Values estimated by a neural network for materials that may not exist.

With ML-r2SCAN meta-GGA, we obtain for NbSc2B (Cmcm) an unscreened plasma frequency of 2.4 eV.
With ML-r2SCAN meta-GGA, we obtain for Ca2Pd4Ga3As (P-4m2) an unscreened plasma frequency of 4.3 eV.
Calculations on Sc3SiS2 (C2/m) with ML-r2SCAN meta-GGA yield an intraband plasma energy at the r2SCAN level of 4.1 eV.
Calculations on MgTaZn2CuPd14 (Cmc2_1) with ML-r2SCAN meta-GGA yield an unscreened plasma frequency of 3.5 eV.
With ML-r2SCAN+rVV10, we obtain for Ba3Ca5GaBi13 (Cm) an unscreened plasma frequency of 2.8 eV.
Calculations on Ti12InGa2Te (Fmmm) with ML-r2SCAN meta-GGA yield an unscreened plasma frequency of 1.9 eV.
With ML-r2SCAN meta-GGA, we obtain for YTi2Ir3O12 (I4/mcm) an unscreened plasma frequency of 1.5 eV.
With ML-r2SCAN meta-GGA, we obtain for La5Au2Sb (I4/mcm) an unscreened plasma frequency of 2.1 eV.
Calculations on Mg7Cu2Al (P3m1) with ML-r2SCAN meta-GGA yield an unscreened plasma frequency of 5.5 eV.
With ML-r2SCAN meta-GGA, we obtain for TiRuAs (C2/m) an unscreened plasma frequency of 2.9 eV.
With ML-r2SCAN meta-GGA, we obtain for Zr24Sc5Fe3Cu4 (Fmmm) an unscreened plasma frequency of 2.0 eV.
With ML-r2SCAN meta-GGA, we obtain for SrMg6Al3 (P2_1/c) an unscreened plasma frequency of 3.7 eV.